Machine-learning estimates, not calculations

estimated HSE06 run on β-Ga2O3, complex of an arsenic atom occupying a gallium site and substitutional indium on the gallium sublattice finished: energy released by the reaction As_Ga(+2) + In_Ga(0) → As_Ga–In_Ga(+2) = 0.05 eV
ML-estimated HSE06 run on wurtzite GaN (P63mc), nearest-neighbor pair of Si on the N site and Al replacing a Ga atom finished: complex binding energy with E_F at the conduction band's bottom = -0.22 eV
ML-HSE06 run on 4H-SiC, single Ni atom replacing Si with a single Si atom replacing C as its nearest neighbour finished: binding energy (positive if they attract) (Ni_Si(-1) + Si_C(0) → Ni_Si–Si_C(-1)) = 0.86 eV
estimated HSE06 run on Si, defect pair of a substitutional platinum impurity and vanadium in an interstitial position finished: association energy for EF at the VBM (positive if bound) = 0.41 eV
surrogate HSE06 run on α-quartz SiO2 (P3221), S on O's site next to Y on Si's site finished: binding energy (attraction positive) for S_O(+1) + Y_Si(+1) → S_O–Y_Si(+2) = 3.55 eV
surrogate HSE06 run on bixbyite Y2O3, complex of interstitial Mn and Mn at an interstitial site at nearest-neighbour separation finished: fixed-charge binding energy (q = 0) = 0.49 eV
surrogate HSE06 run on CuAu-I ordered InGaAs2 (P-4m2), complex of substitutional Be on the Ga site and the Y_Ga substitutional defect at nearest-neighbour separation, an ordered alloy finished: binding energy, neutral complex from neutral partners = 0.12 eV
ML-predicted HSE06 run on monoclinic HfO2, interstitial H atom adjacent to C substituting for Hf finished: binding energy associated with C_Hf(+1) + H_i(+1) → C_Hf–H_i(+2) = 0.99 eV
surrogate HSE06 run on zinc-blende AlAs, complex of Be replacing an Al atom and Lu in place of one Al atom finished: binding energy, neutral complex from neutral partners = 0.12 eV
surrogate HSE06 run on α-Al2O3, first-neighbour pair formed by As at a site normally held by O and substitutional Sn on the Al site finished: binding energy of the neutral pair = 3.67 eV
ML-predicted HSE06 run on bixbyite Sc2O3, 1NN complex of one Cl atom in an interstitial position with the Zn-on-Sc substitution finished: binding energy (positive if they attract) (Fermi level at the conduction band's bottom) = 0.33 eV
ML-predicted HSE06 run on monoclinic ZrO2, In on Zr's site next to Ta on Zr's site finished: binding energy, neutral complex from neutral partners = 4.26 eV
estimated HSE06 run on crystalline InGaZnO4, with Ga and Zn ordered in rows, interstitial F beside a La_Ga substitution finished: binding energy (positive if they attract) (La_Ga(0) + F_i(-1) → La_Ga–F_i(-1)) = 0.69 eV
ML-predicted HSE06 run on β-Si3N4, complex of Al on the Si site and an In_Si substitution finished: binding energy associated with Al_Si(-1) + In_Si(-1) → Al_Si–In_Si(-2) = -0.74 eV
ML-HSE06 run on rhombohedral LaAlO3 (R-3c), Fe_Al-Cr_i pair finished: binding energy (positive if they attract) (between neutral defects) = 1.38 eV